Surrogate-model predictions for possibly hypothetical materials (not simulated directly).

We ran ML-r2SCAN+rVV10 with HSE06 band edges on Pt5Se4(001) deposited on ZnGeP2(101) (remark: this method failed a lab check) and found that its barrier height ΦBn is 1.33 eV.